# Values estimated by a neural network for known or invented materials (not first-principles results)

With ML-r2SCAN with HSE06 band edges, we obtain for Br(i) in monoclinic La2ScAlO6 (space group P2_1/c) (in the growth regime where the defect forms most readily) (remark: further charges may be stable) a defect formation enthalpy with the Fermi energy at midgap of 7.66 eV.